Surrogate-model predictions

At the estimated r2SCAN+rVV10 level, a TbZn(100)/ScPt(110) stack shows a work of separation of 2.6 J/m². According to estimated r2SCAN+rVV10, Fdd2 Sr3As4(110) on Cmc21 Sr2Nb2O7(010) has a work of separation of 0.7 J/m².